The following values are all machine-learning estimates of the named functional's results, rather than calculations or measurements. Some random noise has been added.

Within ML-r2SCAN, the work of separation for rutile-type RuO2(110) covered first with S at 2.6 atoms per nm² and then with Au(111) (remark: not checked against measurements) comes to 0.6 J/m².
For Zr-ended aluminium diboride-type ZrB2(0001) covered first with 0.44 ML of F and then with Ag(111) (remark: not checked against measurements), the ML-r2SCAN relaxed film-substrate work of separation is 0.7 J/m2.
For the Au(001)-on-NiGe(011) (MnP structure) interface carrying 6.5 atoms of Mg per square nanometre (remark: this method has passed no lab check, and failed one on pairs that react), the ML-r2SCAN+rVV10 relaxed work of separation (impurity left on the energetically preferred surface) is 2.2 J/m².
For the interface between RuAl(110) and MoB(112) (α-MoB structure) containing Al at a dose of 9.1e14 cm^-2 (remark: this method has passed no lab check, and failed one on pairs that react), the separation energy per unit area (after relaxation, impurity kept on the side that minimizes the energy) at the ML-r2SCAN+rVV10 level of theory is 3.3 J/m².
What does ML-r2SCAN give for the relaxed separation work of the Cr(110)/Pb-ended tetragonal perovskite-type PbTiO3(100) stack with 0.62 ML of H between the layers (remark: not checked against measurements)? 0.2 J/m².
System: the interface between Pt(111) and La-ended X1 oxyorthosilicate-type La2SiO5(010) containing 3.2 atoms of C per square nanometre (remark: this method failed a lab check: a work of adhesion's change between two substrates); functional: ML-r2SCAN+rVV10; work of separation: 1.8 J/m2.
For the Pb(111)/Ti-ended 211 MAX-type Ti2AlC(0001) interface after the addition of 11.0 atoms of C per square nanometre (remark: not checked against measurements), the work of adhesion (energy per area to part the interface into relaxed surfaces, leaving the impurity where the energy is lower) expected from ML-r2SCAN is about 0.8 J/m2.
The value we adopt for the ML-r2SCAN+rVV10 relaxed film-substrate work of separation of the Rh(111)/rock salt-type LiF(001) boundary decorated with B impurities at 5.8e14 cm⁻² (remark: this method failed a lab check: a work of adhesion's change between two substrates) is 0.7 J/m2.
In ML-r2SCAN+rVV10, the relaxed work of adhesion associated with NiAl(110) in contact with Ni2B(112) (CuAl2 structure) across an interface containing F at a coverage of 2/3 ML (remark: this method has passed no lab check, and failed one on pairs that react) is 0.9 J/m2.
As for a layer of Pd(001) on a substrate of fluorite-type CdF2(111) with 7.2 atoms/nm² of B sandwiched between them (remark: not checked against measurements), the relaxed work of separation (cost per unit area of detaching the film, with the impurity on the more favourable face) with ML-r2SCAN comes out at 0.7 J/m².
Going by ML-r2SCAN, the relaxed work of separation (impurity left on the energetically preferred surface) for rutile-type TiO2(100) covered first with 12.3 atoms of P per square nanometre and then with V(110) (remark: not checked against measurements) should be about 0.21 J/m².
The ML-r2SCAN number for the relaxed work of separation (impurity left on the energetically preferred surface) of Ag(111) on TiN(110) (rock salt structure) with 1.1e15 atoms/cm² of Mg trapped beneath the film (remark: not checked against measurements) is about 1.9 J/m².
We consider SrMoO3(110) (cubic perovskite structure) covered first with Cl impurities at 6.8e14 cm⁻² and then with Pd(001) (remark: not checked against measurements), for which the ML-r2SCAN relaxed interfacial work of separation is 0.3 J/m².
We report the ML-r2SCAN+rVV10 work of separation (relaxed, with the impurity staying on whichever surface gives the lower energy) for the Ga(010)/WSi2(001) (molybdenum disilicide structure) boundary decorated with H at 0.60 monolayer coverage (remark: this method has passed no lab check, and failed one on pairs that react) as about 2.26 J/m2.
When a film of TiN(001) on rhombohedral trifluoride-type AlF3(01-12) with a sheet density of 6.2e14 P atoms per cm² at the interface (remark: not checked against measurements) is treated with ML-r2SCAN, the interfacial work of separation is 0.3 J/m².
Result for the Ir(111)-on-La2O3(0001) (A-type sesquioxide structure) interface carrying Cl at a dose of 5.6e14 cm^-2 (remark: this method failed a lab check: a work of adhesion's change between two substrates), ML-r2SCAN+rVV10 level, interfacial work of separation: 0.9 J/m2.
